Predictions of a model fitted to DFT for materials that may not exist (not first-principles results)

| Crystal | Symmetry | Case | Method | Remark | Result |
|---|---|---|---|---|---|
| Zr₉Mn₂FeRuN₇ | Pmma, orthorhombic | - | ML-r²SCAN | - | formation energy from the elements -1.43 eV atom⁻¹ |
| AgFeSiO₄ | Cmcm, orthorhombic | - | ML-r²SCAN+U | - | CBM effective mass 16.3 m_e |
| ordered Ba₀.₅Ca₀.₅Ga₂As₂ | P321, trigonal | paired Ga-on-Ca and Ca-on-Ga antisites, charge: 0 | ML-r²SCAN | - | swap energy ΔE_swap for two nearby atoms 2.10 eV |
| SrWSiN₄ | P6₃, hexagonal | interstitial Si (Siᵢ) diffusion, ion charge: 3, path: the easiest | ML-HSE06 on a learned potential's paths | - | migration energy 1.19 eV |
| VCu₂Pd | P4₂/mmc, tetragonal | (102)-oriented surface | ML-r²SCAN | - | vacuum work function 4.43 eV |
| In (001)/monolayer α-In₂Se₃ (tetrahedral In down) contact | - | - | ML-r²SCAN+rVV10 | - | ideal work of separation (unrelaxed) 0.29 J m⁻² |
| amorphous Si44Ta36La20 oxynitride with 40% N | - | - | ML-HSE06 | a learned potential made the glass | estimated Eg (with band tails) 3.58 eV |
| interface between Ca₃Rh and a-SiO₂ | - | - | ML-r²SCAN | a learned potential made the glass; this method failed a lab check | effective work function 2.98 eV |
| NpSbSe₃ | P2₁2₁2₁, orthorhombic | - | ML-r²SCAN+rVV10 | - | hole effective mass mp* 2.70 m_e |
| tetragonal BiOCl (001)/tetragonal PrOI (001) heterojunction | - | - | ML-r²SCAN+rVV10 with HSE06 band edges | 4f levels left out | hole barrier from BiOCl into PrOI -1.50 eV |
| Sc2Ga3HO6F | P2/m | - | ML-r²SCAN | - | bulk modulus K 59 GPa |
| NbVO₅ | Cm, monoclinic | for T = 300 K | ML-r²SCAN | - | lattice thermal conductivity without isotope scattering 3.7 W/m-K |